Task: estimate the ML-HSE06 + spin-orbit coupling result for the junction between Hg₀.₂₅Cd₀.₇₅Se₀.₀₆₂₅Te₀.₉₃₇₅ and ZnCdTe (Zn content 6.25%) on a (001) CdTe substrate (remark: this method failed a lab check).
Answer: VBM of Hg₀.₂₅Cd₀.₇₅Se₀.₀₆₂₅Te₀.₉₃₇₅ relative to Zn₀.₀₆₂₅Cd₀.₉₃₇₅Te 0.11 eV

Q: What does ML-HSE06 + spin-orbit coupling give for Zn0.1875Cd0.8125Se/Hg0.5Cd0.5S0.625Se0.375 on Zn0.25Cd0.3125Mg0.4375S0.75Se0.25(001) (remark: this method failed a lab check)?
A: The VBM of Zn₀.₁₈₇₅Cd₀.₈₁₂₅Se relative to Hg₀.₅Cd₀.₅S₀.₆₂₅Se₀.₃₇₅ is 0.03 eV.

Task: estimate the ML-HSE06 + spin-orbit coupling result for Zn0.5625Cd0.4375S0.5625Te0.4375/In0.6875Ga0.3125P on InP(110) (remark: this method failed a lab check).
Answer: VBM of Zn₀.₅₆₂₅Cd₀.₄₃₇₅S₀.₅₆₂₅Te₀.₄₃₇₅ relative to In₀.₆₈₇₅Ga₀.₃₁₂₅P -0.17 eV

Q: What does ML-HSE06 + spin-orbit coupling give for the junction between AlGaAs (Al content 18.75%) and SiGe (Ge content 28.125%) on a (110) GaAs substrate (remark: this method failed a lab check)?
A: The VBM of Al₀.₁₈₇₅Ga₀.₈₁₂₅As relative to Si₀.₇₁₈₇₅Ge₀.₂₈₁₂₅ is -0.20 eV.

Q: What does ML-HSE06 + spin-orbit coupling give for In0.75Al0.25P/InAs on InAs(001) (remark: this method failed a lab check)?
A: The VBM of In₀.₇₅Al₀.₂₅P relative to InAs is -0.26 eV.

Task: estimate the ML-HSE06 + spin-orbit coupling result for the junction between InGaAs (In content 56.25%) and GaSb on a (110) GaSb substrate (remark: this method failed a lab check).
Answer: VBM of In₀.₅₆₂₅Ga₀.₄₃₇₅As relative to GaSb -0.47 eV

Q: What does ML-HSE06 + spin-orbit coupling give for InP/Hg0.4375Zn0.5625S0.4375Se0.4375Te0.125 on ZnSe(001) (remark: this method failed a lab check)?
A: The VBM of InP relative to Hg₀.₄₃₇₅Zn₀.₅₆₂₅S₀.₄₃₇₅Se₀.₄₃₇₅Te₀.₁₂₅ is 0.11 eV.

Task: estimate the ML-HSE06 + spin-orbit coupling result for Hg0.5Cd0.5S0.625Se0.375/Zn0.5625Cd0.4375Se0.625Te0.375 on InP(001) (remark: this method failed a lab check).
Answer: VBM of Hg₀.₅Cd₀.₅S₀.₆₂₅Se₀.₃₇₅ relative to Zn₀.₅₆₂₅Cd₀.₄₃₇₅Se₀.₆₂₅Te₀.₃₇₅ -0.48 eV

Q: What does ML-HSE06 + spin-orbit coupling give for the junction between In₀.₄₃₇₅Ga₀.₅₆₂₅As₀.₆₂₅P₀.₃₇₅ and In₀.₆₈₇₅Al₀.₃₁₂₅As₀.₁₂₅P₀.₈₇₅ on a (001) InP substrate (remark: this method failed a lab check)?
A: The VBM of In₀.₄₃₇₅Ga₀.₅₆₂₅As₀.₆₂₅P₀.₃₇₅ relative to In₀.₆₈₇₅Al₀.₃₁₂₅As₀.₁₂₅P₀.₈₇₅ is 0.39 eV.

Q: What does ML-HSE06 + spin-orbit coupling give for the junction between ZnMgSe (Zn content 93.75%) and AlAs on a (001) In₀.₃₇₅Al₀.₆₂₅As substrate (remark: this method failed a lab check)?
A: The VBM of Zn₀.₉₃₇₅Mg₀.₀₆₂₅Se relative to AlAs is -0.50 eV.

Q: What does ML-HSE06 + spin-orbit coupling give for the junction between GaAs and In₀.₂₅Ga₀.₇₅As₀.₃₁₂₅P₀.₆₈₇₅ on a (001) GaP substrate (remark: this method failed a lab check)?
A: The VBM of GaAs relative to In₀.₂₅Ga₀.₇₅As₀.₃₁₂₅P₀.₆₈₇₅ is 0.33 eV.

Q: What does ML-HSE06 + spin-orbit coupling give for the junction between In₀.₃₁₂₅Ga₀.₆₈₇₅As₀.₁₂₅Sb₀.₈₇₅ and ZnMgSe (Zn content 62.5%) on a (001) GaSb substrate (remark: this method failed a lab check)?
A: The VBM of In₀.₃₁₂₅Ga₀.₆₈₇₅As₀.₁₂₅Sb₀.₈₇₅ relative to Zn₀.₆₂₅Mg₀.₃₇₅Se is 1.61 eV.

Task: estimate the ML-HSE06 + spin-orbit coupling result for Si0.03125Ge0.96875/Si0.90625Sn0.09375 on In0.375Al0.625As(001) (remark: this method failed a lab check).
Answer: VBM of Si₀.₀₃₁₂₅Ge₀.₉₆₈₇₅ relative to Si₀.₉₀₆₂₅Sn₀.₀₉₃₇₅ 0.43 eV

Task: estimate the ML-HSE06 + spin-orbit coupling result for the junction between ZnTe and GaAs₀.₃₇₅P₀.₃₁₂₅Sb₀.₃₁₂₅ on a (110) GaSb substrate (remark: this method failed a lab check).
Answer: VBM of ZnTe relative to GaAs₀.₃₇₅P₀.₃₁₂₅Sb₀.₃₁₂₅ -0.53 eV

Task: estimate the ML-HSE06 + spin-orbit coupling result for the junction between InGaAs (In content 81.25%) and GaAs on a (001) InP substrate (remark: this method failed a lab check).
Answer: VBM of In₀.₈₁₂₅Ga₀.₁₈₇₅As relative to GaAs -0.07 eV

Task: estimate the ML-HSE06 + spin-orbit coupling result for In0.875Ga0.125As/In0.25Al0.75As0.5Sb0.5 on In0.375Al0.625Sb(001) (remark: this method failed a lab check).
Answer: VBM of In₀.₈₇₅Ga₀.₁₂₅As relative to In₀.₂₅Al₀.₇₅As₀.₅Sb₀.₅ 0.01 eV